Estimated by a model fitted to DFT

According to ML-predicted r2SCAN+rVV10, IrGe (101) on top of XeF3 (10-1) (remark: this method failed a lab check: work of separation) has a work of separation of 2.8 J/m².

At the ML-predicted r2SCAN+rVV10 level, BaMoO3 (100) on top of CoGa (110) shows a work of separation of 2.05 J/m².

At the ML-predicted r2SCAN+rVV10 level, Fe (110) on top of Y2BiO2 (103) shows a work of separation of 2.21 J/m².

At the ML-predicted r2SCAN+rVV10 level, P4/nmm PrOBr(001) on Fm-3m CaTe(100) shows a work of separation of 0.22 J/m².

According to ML-predicted r2SCAN+rVV10, CuPd (110)/MgCO3 (10−14) (remark: this method failed a lab check: a work of adhesion's change between two substrates) has a work of separation of 0.59 J/m².

At the ML-predicted r2SCAN+rVV10 level, Yb (111) on top of CoSn2 (101) shows a work of separation of 2.04 J/m².

According to ML-predicted r2SCAN+rVV10, cubic La (111) on top of tetragonal HfO2 (101) (remark: this method failed a lab check: work of separation) has a work of separation of 1.77 J/m².

According to ML-predicted r2SCAN+rVV10, CoSi2 (110) on top of Ag (111) has a work of separation of 2.36 J/m².

At the ML-predicted r2SCAN+rVV10 level, VH2 (110) on top of Rb2O (111) (remark: this method failed a lab check: work of separation) shows a work of separation of 0.46 J/m².

At the ML-predicted r2SCAN+rVV10 level, BaNbO3 (100) on top of TaGe2 (10-10) shows a work of separation of 2.04 J/m².

At the ML-predicted r2SCAN+rVV10 level, P4/mbm V3B2(110) on F-43m CdS(110) (remark: this method failed a lab check: work of separation) shows a work of separation of 2.9 J/m².

At the ML-predicted r2SCAN+rVV10 level, TiSb2 (110) on top of Ru (10-11) shows a work of separation of 3.92 J/m².

At the ML-predicted r2SCAN+rVV10 level, Dy (0001) on top of Sc4C3 (110) (remark: this method failed a lab check: work of separation) shows a work of separation of 2.57 J/m².

According to ML-predicted r2SCAN+rVV10, ScAl3 (110) on top of Re (10-10) has a work of separation of 3.54 J/m².

At the ML-predicted r2SCAN+rVV10 level, VH2 (110) on top of Pb2ZrTiO6 (100) [perovskite (110)] (remark: this method failed a lab check: work of separation) shows a work of separation of 1.73 J/m².

According to ML-predicted r2SCAN+rVV10, LaSe (100) on top of Nb2AlC (0001) has a work of separation of 2.12 J/m².

At the ML-predicted r2SCAN+rVV10 level, NbC (100) on top of LuNiSb (100) (remark: this method failed a lab check: work of separation) shows a work of separation of 1.89 J/m².

According to ML-predicted r2SCAN+rVV10, Ta2Se (001) on top of Nb5Se4 (110) has a work of separation of 0.61 J/m².

According to ML-predicted r2SCAN+rVV10, Os (0001) on top of IrGe (101) has a work of separation of 4.17 J/m².

At the ML-predicted r2SCAN+rVV10 level, Tl (0001) on top of Ba4Ta2O9 (0001) (remark: this method failed a lab check: work of separation) shows a work of separation of 0.68 J/m².

At the ML-predicted r2SCAN+rVV10 level, CaS (100) on top of Sr3V2O8 (0001) shows a work of separation of 0.62 J/m².

At the ML-predicted r2SCAN+rVV10 level, cubic La (100) on top of HfGe2 (010) shows a work of separation of 3.07 J/m².

At the ML-predicted r2SCAN+rVV10 level, Co (0001)/NaTaO3 (120) (remark: this method failed a lab check: a work of adhesion's change between two substrates) shows a work of separation of 1.08 J/m².

According to ML-predicted r2SCAN+rVV10, Zr5Al3C (0001) on top of ThO2 (111) (remark: this method failed a lab check: work of separation) has a work of separation of 1.66 J/m².

At the ML-predicted r2SCAN+rVV10 level, Pt(111) on Sr-ended SrZrO3(101) (orthorhombic perovskite structure) (remark: this method failed a lab check: a work of adhesion's change between two substrates) shows a work of separation of 1.22 J/m².

According to ML-predicted r2SCAN+rVV10, Fd-3m LuRh2(110) on Pm-3m HoHg(110) has a work of separation of 3.32 J/m².

According to ML-predicted r2SCAN+rVV10, Ru (0001) on top of PbF2 (111) (remark: this method failed a lab check: work of separation) has a work of separation of 0.89 J/m².

At the ML-predicted r2SCAN+rVV10 level, Cmcm ZrTe5(021) on Pm-3m ScPt(110) shows a work of separation of 1.56 J/m².

According to ML-predicted r2SCAN+rVV10, Pm-3m LaZn(110) on Pm-3m Rb3AuO(110) (remark: this method failed a lab check: work of separation) has a work of separation of 1.68 J/m².

At the ML-predicted r2SCAN+rVV10 level, TaMoN (001) on top of KInTe2 (211) (remark: this method failed a lab check: work of separation) shows a work of separation of 0.8 J/m².

According to ML-predicted r2SCAN+rVV10, MgWO4 (010) on top of cubic ZrO2 (110) has a work of separation of 1.28 J/m².

According to ML-predicted r2SCAN+rVV10, Fm-3m La(111) on Fm-3m BaF2(111) (remark: this method failed a lab check: work of separation) has a work of separation of 0.66 J/m².